compound & space group & functional & resistivity ρ at 300 K [uOhm cm] \\
\hline
Ba6NbSi9Ag3Pt7 & P-62m, No. 189 & ML-r2SCAN & 57 \\
YbSc2ZrS6 & C2/m, No. 12 & ML-r2SCAN & 77 \\
Hf3PbB5 & R-3m & ML-PBEsol & 13.6 \\
AlAg4Pd2Au7 & Pmm2, No. 25 & ML-PBEsol with spin–orbit coupling & 6.7 \\
Ta3Ru2Rh & P4/mmm, No. 123 & ML-PBEsol & 32.4 \\
Ta6FeCu5SbRh5 & Cmmm, No. 65 & ML-r2SCAN & 52 \\
Y10U2Sb3Se5 & P1, No. 1 & ML-r2SCAN & 116 \\
PrPd2Ga3 & P6/mmm & ML-PBEsol & 17.6 \\